Estimates from a network trained on simulations for materials that may not exist (not first-principles results):

- BaPd3Cu [P4/nmm]: ML-r²SCAN lowest plasma frequency ωp 2.85 eV
- Y4PdSe3 [Cmmm]: ML-r2SCAN+rVV10 lowest plasma frequency ωp 2.50 eV
- La-Zn compound La4Zn3 [C2/m]: ML-r²SCAN lowest plasma frequency ωp 2.28 eV
- Zr-Nb-V compound Zr3NbV8 [R3m]: ML-r²SCAN lowest plasma frequency ωp 2.26 eV